compound	space group	system	functional	remark	result
Ag2FeNi12Ir8B6	Fm-3m	-	ML-DFT-r2SCAN	-	rigidity modulus 75 GPa
interface of Al0.0625Ga0.9375As0.3125P0.6875 with GaP grown on MgS(001)	-	-	ML-HSE06 + SOC	this method failed a lab check	valence band offset ΔE_v (positive if lower in the second layer) 0.10 eV
orthorhombic CoSbP	Pbca	point defect Ge_Sb, growth conditions most conducive to defect formation	ML-r2SCAN with HSE06 band edges	further charges may be stable	defect formation energy at mid-gap 0.39 eV
tetragonal GaHfSbS6	P42nm	-	ML-DFT-r2SCAN	without LO-TO splitting	maximum zone-center phonon frequency (no LO-TO splitting) 386 cm⁻¹
(11-23) rhombohedral Sc2TaPt6 surface	R-3	-	ML-r2SCAN+D4	-	workfunction 4.52 eV
triclinic C13H16ClNOS	P-1	point defect V_N, growth conditions most conducive to defect formation	ML-r2SCAN with HSE06 band edges	further charges may be stable	defect formation energy at mid-gap 1.33 eV
tetragonal LiSn3Te4	I4/mmm	-	ML-r2SCAN+rVV10	without LO-TO splitting	maximum zone-center phonon frequency (no LO-TO splitting) 171 cm⁻¹
(010) orthorhombic Mg5WRh6 surface	Immm	-	ML-BEEF-vdW, on RPBE's structures	-	E_ads of OOH (BEEF-vdW) 2.54 eV